Surrogate-model predictions

1. InGaZnO4 in P2/m, 1NN complex of one K atom in an interstitial position with S occupying one O site, an ordered alloy: ML-estimated HSE06 (remark: shallow levels aren't counted) position of the +5/+3 level above the VBM 0.25 eV